Machine-learning estimates, not calculations

We ran ML-estimated HSE on the Ni-S pair (NiIn–SO) in bixbyite In2O3 (remark: shallow levels aren't counted) and found that its charge-state transition level (−1/+1) referenced to the VBM is 2.16 eV.
We ran ML-predicted HSE on the In-P pair (InZn–PO) in wurtzite ZnO in P63mc and found that its pair binding energy ((In_Zn–P_O)^{×} from In_Zn^{•} + P_O′, isolated defects minus complex) is 0.8 eV.
When Mg interstitial migration in ordered zinc-blende Si0.5Ge0.5 in F-43m (charge state 0) is calculated with ML-estimated HSE, the migration barrier is 1.36 eV.
We ran estimated HSE on the Be-Ta pair (BeHf–TaHf) in monoclinic HfO2 and found that its pair binding energy (neutral defects, isolated defects minus complex) is 3.62 eV.
We ran ML-estimated HSE on the Mg-Zn pair (MgZr–ZnZr) in m-ZrO2 (remark: shallow levels aren't counted) and found that its charge-state transition level (−1/0) referenced to the VBM is 1.15 eV.
We ran ML-predicted HSE on the Ga-N pair (GaO–NO) in B1 MgO and found that its pair binding energy ((Ga_O–N_O)′ from Ga_O^{×} + N_O′, isolated defects minus complex) is 0.62 eV.
We ran surrogate r²SCAN on Br interstitial migration in hexagonal La2O3 in P-3m1 (charge state -1) and found that its migration barrier is 1 eV.
When Si interstitial migration in wurtzite AlN in P63mc (charge state +2) is calculated with ML-predicted HSE, the migration barrier is 1.3 eV.
We ran estimated HSE on the Ca-Si pair (CaGa–SiGa) in cubic GaAs and found that its pair binding energy (neutral defects, isolated defects minus complex) is 1.73 eV.
When the N-Sr pair (NB–SrB) in h-BN is calculated with ML-estimated HSE, the pair binding energy ((N_B–Sr_B)^{••} from N_B^{•} + Sr_B^{•}, isolated defects minus complex) is 1.53 eV.
When Ni migration by the vacancy mechanism in TiO2 in P42/mnm (rutile, on Ti's site, paired with a vacancy of Ti, charge +2) is calculated with ML-HSE, the migration barrier is 1.86 eV.
When the Ge-Pd pair (GeSi–PdSi) in diamond cubic Si is calculated with ML-predicted HSE, the pair binding energy ((Ge_Si–Pd_Si)^{×} from Ge_Si^{×} + Pd_Si^{×}, isolated defects minus complex) is 0.1 eV.
We ran surrogate HSE on Pd migration by the interstitial mechanism in Si2N2O in Cmc21 (orthorhombic, charge +2) and found that its migration barrier is 0.67 eV.
When Cd-vacancy-assisted migration of Cd-site Sn in zinc-blende CdTe in F-43m (charge state -2) is calculated with ML-estimated r²SCAN, the migration barrier is 1.38 eV.
We ran ML-estimated HSE on Hf on Si's site next to interstitial Be in 3C-SiC in F-43m (remark: shallow levels aren't counted) and found that its charge-state transition level (0/+2) referenced to the VBM is 2.12 eV.
When the Cu-Ge pair (CuSn–GeSn) in tetragonal rutile SnO2 is calculated with ML-estimated HSE (remark: shallow levels aren't counted), the charge-state transition level (−1/0) referenced to the VBM is 1.04 eV.
When the Mn-vacancy pair (MnAl–VO) in α-Al2O3 in R-3c is calculated with ML-predicted HSE (remark: shallow levels aren't counted), the charge-state transition level (−1/0) referenced to the VBM is 4.78 eV.
We ran ML-predicted HSE on Cd interstitial migration in diamond-cubic C in Fd-3m (charge state +2) and found that its migration barrier is 3.17 eV.
When Lu on Hf's site next to Mg on Zr's site in HfZrO4 in Pc (an ordered alloy) is calculated with ML-estimated HSE, the pair binding energy ((Lu_Hf–Mg_Zr)^{••} from Lu_Hf^{•} + Mg_Zr^{•}, isolated defects minus complex) is 0.9 eV.
We ran ML-predicted HSE on a pair made of substitutional Sn on the Ga site and vanadium at an interstitial site in wurtzite GaN in P63mc and found that its pair binding energy ((Sn_Ga–vanadium_i)^{••} from Sn_Ga^{•} + vanadium_i^{•}, isolated defects minus complex) is -0.37 eV.
We ran estimated HSE on the B-vacancy pair (BIn–VO) in ZnGaInO4 in P2/m (chemically ordered alloy) (remark: shallow levels aren't counted) and found that its charge-state transition level (0/+2) under the CBM is 0.09 eV.
When the Al-Hf pair (AlZn–HfZn) in zinc-blende ZnS is calculated with surrogate HSE, the pair binding energy (neutral defects, isolated defects minus complex) is 0.17 eV.
We ran surrogate HSE on the Fe-Mn pair (Fe_i–Mn_i) in beta-Si3N4 (remark: shallow levels aren't counted) and found that its charge-state transition level (0/+1) referenced to the VBM is 3.28 eV.
When Mg on Ce's site next to interstitial Cr in ceria (CeO2) in Fm-3m is calculated with ML-predicted HSE, the pair binding energy ((Mg_Ce–Cr_i)′′ from Mg_Ce′′ + Cr_i^{×}, isolated defects minus complex) is 0.89 eV.
We ran ML-estimated HSE on the Cu-K pair (Cu_Si–K_i) in zircon-type HfSiO4 and found that its pair binding energy ((Cu_Si–K_i)′′ from Cu_Si′′′ + K_i^{•}, isolated defects minus complex) is 2 eV.
We ran ML-HSE on the Ag-Ca pair (AgGa–CaGa) in beta-Ga2O3 and found that its pair binding energy ((Ag_Ga–Ca_Ga)′ from Ag_Ga^{×} + Ca_Ga′, isolated defects minus complex) is 0.3 eV.
We ran ML-estimated HSE on the C-Lu pair (CSi–LuSi) in alpha-quartz SiO2 and found that its pair binding energy (E_F at the VBM, isolated defects minus complex) is 0.97 eV.
We ran ML-HSE on a pair made of an O-on-Sn antisite and vanadium at an interstitial site in alpha-SnO in P4/nmm and found that its pair binding energy ((O_Sn–vanadium_i)^{••} from O_Sn^{×} + vanadium_i^{••}, isolated defects minus complex) is 1.41 eV.
We ran ML-predicted HSE on N migration by the interstitial mechanism in BAs in F-43m (zinc-blende, charge 0) and found that its migration barrier is 1.57 eV.
We ran estimated HSE on Y on Ti's site next to Zr on Sr's site in tetragonal SrTiO3 in I4/mcm and found that its pair binding energy (neutral defects, isolated defects minus complex) is 3.14 eV.
When the C-Ge pair (CO–GeO) in α-quartz GeO2 is calculated with ML-predicted HSE, the pair binding energy ((C_O–Ge_O)′ from C_O^{×} + Ge_O′, isolated defects minus complex) is 2.91 eV.
We ran ML-estimated HSE on the Sr-Te pair (SrIn–TeP) in zinc-blende InP and found that its pair binding energy ((Sr_In–Te_P)^{×} from Sr_In′ + Te_P^{•}, isolated defects minus complex) is 0.42 eV.